Surrogate-model predictions

ML-estimated HSE06 run on alpha-quartz SiO₂ [#154], As dopant on a Si site paired with a Cu interstitial finished: binding energy E_b (isolated defects minus complex) for (As_Si–Cuᵢ)⁺¹ from As_Si⁰ + Cuᵢ⁺¹ = 0.97 eV
surrogate r2SCAN run on bixbyite Y₂O₃ [#206], Al hopping between interstitial positions, singly negative finished: migration barrier = 1.49 eV